Estimates, from a fitted model

Columns: ML-estimated forbidden gap [eV]; ML-estimated enthalpy of formation ΔH_f [eV/atom]; ML-estimated low-frequency dielectric constant; ML-estimated Debye temperature [kelvins]; ML-estimated thermal conductivity [W/(m K)]
K2Be2.5Zn0.5Te4, 2.68, -0.75, 9.0, 194, 1.3
Hg4Te7, 0.75, -0.11, 29.6, 133, 0.76
BiFe$_{0.9}$Cd$_{0.1}$O$_{3}$, 2.18, -1.47, 43.4, 305, 2.7
Mg0.95Co0.05O, 5.14, -3.01, 10.2, 902, 15
K$_{4}$Hf$_{2.9}$Sn$_{0.1}$Se$_{14}$, 1.87, -1.10, 12.5, 177, 1.0
tetragonal PBr$_{4}$ (I4$_{1}$/amd), 3.05, -0.44, 5.5, 115, 1.0
Zr0.61Cd0.39O2, 3.90, -2.81, 18.4, 445, 4.0
Ag1.97Au0.03F2O6Se2Zr, 3.08, -1.67, 15.2, 254, 0.73
CuCrK$_{2}$Se$_{4}$, 0.97, -0.81, 9.7, 175, 1.0
Ca$_{0.9}$Ba$_{0.1}$Se, 3.82, -2.30, 10.4, 302, 4.7
K8PbO6, 2.32, -1.43, 9.3, 288, 1.8
Mg5Ge2As6, 1.13, -0.48, 14.9, 307, 2.4
CSN, 3.67, 0.50, 4.38, 208, 4.5
Zn$_{0.94}$Mn$_{0.06}$Ga$_{2}$Se$_{4}$, 2.42, -0.79, 9.9, 255, 3.4
ZrTe$_{0.26}$Se$_{1.74}$, 0.65, -1.43, 40.7, 215, 3.0
SnGaRbS$_{4}$, 2.90, -0.95, 8.1, 199, 1.2
Cu$_{2}$GeNiSe$_{4}$, 1.12, -0.31, 14.3, 251, 2.1
AlSb$_{0.2}$As$_{0.8}$, 1.77, -0.51, 10.8, 364, 21
Ca3Y2Cu2S2O5, 3.27, -2.77, 16.1, 403, 2.7
CdSr$_{3}$Se$_{2}$Cl$_{4}$, 3.42, -2.28, 10.2, 227, 1.0
H$_{9}$GaN$_{3}$Cl$_{3}$, 5.61, -0.69, 5.9, 300, 1.6
AlBiSe$_{3}$O$_{9}$, 4.16, -1.41, 15.6, 296, 1.3
Ga7P3Se6S12, 2.80, -0.63, 8.5, 248, 1.9
RbSn$_{0.85}$Ge$_{0.15}$As, 0.65, -0.43, 12.6, 190, 1.0